Surrogate-model predictions

InGaZnO4 (space group P2/m, #10), substitutional N on the O site complexed with interstitial Zn, ordered alloy
functional: ML-predicted HSE06
association energy (isolated defects minus complex) for (N_O–Zn_i) (q = +6) from N_O (q = +4) + Zn_i (q = +2): -2.31 eV